Every entry in this file is a machine-learned estimate of what the listed functional would return, not a calculated or measured result. Some random noise has been added.

The ML-predicted HSE06 value of the complex binding energy (sum of the two neutral formation energies minus that of the neutral pair) for an extra N atom on the monolayer paired with the Hf_Mo substitutional defect at nearest-neighbour distance in 1L MoS$_2$ is about 1.1 eV.
The ML-predicted HSE06 value of the pairing energy for neutral pair from neutral constituents (energy released on pairing) for the Pd-Mn pair (Pd_Hf–Mn_i) in hafnon (HfSiO4) is 7.25 eV.
Turning to a complex of silicon on the nitrogen site and manganese on the boron site in hexagonal BN, the ML-predicted HSE06 binding energy (positive if they attract) (between neutral defects) amounts to 3.0 eV.
Density functional theory with ML-predicted HSE06 puts the pair binding energy (positive if bound) for neutral defects for the Ru_i–Sr_Zr pair in monoclinic zirconia (#14) at 4.9 eV.
Q: What is the ML-predicted HSE06 binding energy (positive if they attract) (between neutral defects) for a nearest-neighbor Si_O–Te_O pair in cuprite (Cu2O)? A: -0.1 eV.
The binding energy (positive if they attract) (between neutral defects) obtained with ML-predicted HSE06 for C on Ga's site next to Sr on Ga's site in β-Ga2O3 (C2/m) is about 3.9 eV.
Checked the ML-predicted HSE06 neutral-pair binding energy (positive when the pair is more stable than its separate neutral parts) for an extra vanadium atom on the monolayer paired with the Se_Mo substitutional defect at nearest-neighbour distance in 1L MoTe$_2$ and got 2.6 eV.
Turning to the complex formed by W replacing Sn and Sb replacing O in tetragonal tin monoxide, the ML-predicted HSE06 complex binding energy for neutral pair from neutral constituents (energy released on pairing) amounts to 0.7 eV.
